Machine-learning estimates, not calculations

compound  symmetry  case  functional  result
zinc-blende aluminum arsenide  F-43m, #216  substitutional Ga on the As site next to substitutional Nb on the Al site (Ga_As–Nb_Al)  surrogate hybrid DFT (HSE06)  pair binding energy for Ga_As (q = 0) + Nb_Al (q = +1) → (Ga_As-Nb_Al) (q = +1) (energy cost of separating the pair) 1.18 eV
zinc-blende GaSb  F-43m  F on Sb's site next to interstitial H  ML-predicted hybrid DFT (HSE06)  pair binding energy for F_Sb (q = 0) + H_i (q = +1) → (F_Sb-H_i) (q = +1) (energy cost of separating the pair) 1.61 eV
monoclinic hafnium oxide  -  substitutional In on the Hf site next to substitutional La on the Hf site (In_Hf–La_Hf)  ML-predicted hybrid DFT (HSE06)  pair binding energy for n-type limit, EF = Ec (energy cost of separating the pair) -0.06 eV
diamond cubic silicon  -  interstitial Cr next to a native Si interstitial (Cr_i–Si_i)  ML-estimated hybrid DFT (HSE06)  pair binding energy for neutral pair from neutral constituents (energy cost of separating the pair) 2.28 eV
wurtzite zinc oxide  -  substitutional As on the Zn site next to substitutional Ga on the Zn site (As_Zn–Ga_Zn)  ML-hybrid DFT (HSE06)  pair binding energy for As_Zn (q = +2) + Ga_Zn (q = +1) → (As_Zn-Ga_Zn) (q = +3) (energy cost of separating the pair) -0.91 eV
zinc-blende Si0.5Ge0.5  F-43m, #216  substitutional C on the Si site next to interstitial Ni (C_Si–Ni_i), ordered alloy  ML-predicted hybrid DFT (HSE06)  pair binding energy for C_Si (q = 0) + Ni_i (q = 0) → (C_Si-Ni_i) (q = 0) (energy cost of separating the pair) 0.2 eV
w-aluminum nitride  -  substitutional Ge on the Al site next to substitutional Mn on the Al site (Ge_Al–Mn_Al)  ML-hybrid DFT (HSE06)  pair binding energy for Ge_Al (q = -1) + Mn_Al (q = -1) → (Ge_Al-Mn_Al) (q = -2) (energy cost of separating the pair) -0.16 eV
m-zirconia  -  substitutional Ni on the Zr site next to interstitial N (Ni_Zr–N_i)  ML-hybrid DFT (HSE06)  pair binding energy for Ni_Zr (q = -1) + N_i (q = +2) → (Ni_Zr-N_i) (q = +1) (energy cost of separating the pair) 2.2 eV
sapphire (alumina)  -  substitutional As on the O site next to substitutional Ge on the Al site (As_O–Ge_Al)  ML-predicted hybrid DFT (HSE06)  pair binding energy for As_O (q = +1) + Ge_Al (q = +1) → (As_O-Ge_Al) (q = +2) (energy cost of separating the pair) 0.2 eV
boron nitride  F-43m, #216  substitutional Re on the B site next to interstitial H (Re_B–H_i)  surrogate hybrid DFT (HSE06)  pair binding energy for Re_B (q = +1) + H_i (q = 0) → (Re_B-H_i) (q = +1) (energy cost of separating the pair) 2.57 eV
alpha-quartz silica  -  substitutional Ca on the Si site next to substitutional Cd on the Si site (Ca_Si–Cd_Si)  estimated hybrid DFT (HSE06)  pair binding energy for Ca_Si (q = 0) + Cd_Si (q = -1) → (Ca_Si-Cd_Si) (q = -1) (energy cost of separating the pair) 2.06 eV
diamond-cubic germanium  -  substitutional La dopant next to a substitutional Ta dopant (La_Ge–Ta_Ge)  ML-predicted hybrid DFT (HSE06)  pair binding energy for EF = Ev + Eg/2 (energy cost of separating the pair) 0.54 eV